Approximate values from a learned model for possibly hypothetical materials.

1. melt-quenched amorphous SiO2–HfO2 (55 mol% SiO2, 45 mol% HfO2): ML-r2SCAN+rVV10 (remark: a learned potential made the glass) ΔEf -3.3 eV per atom
2. melt-quenched amorphous Ga14Ge31Se55 (at.%): ML-r2SCAN+rVV10 (remark: a learned potential made the glass) ΔEf -0.3 eV per atom